Surrogate-model predictions

| formula | symmetry | system | functional | remark | result |
|---|---|---|---|---|---|
| 3C-SiC | F-43m | As on Si's site next to interstitial H | ML-HSE | - | binding energy (positive if they attract) (between neutral defects) 1.4 eV |
| m-zirconium oxide | - | La substituting for Zr complexed with C substituting for Zr | surrogate HSE | shallow levels aren't counted | transition level above valence band (+1/0) 0.8 eV |
| α-aluminium oxide | - | Sc substituting for Al complexed with N substituting for O | ML-estimated HSE | - | binding energy (positive if they attract) (Fermi level at the valence band's top) 0.35 eV |
| monoclinic hafnium dioxide | - | Lu substituting for Hf complexed with K substituting for Hf | ML-estimated HSE | shallow levels aren't counted | transition level above valence band (-1/-2) 1.24 eV |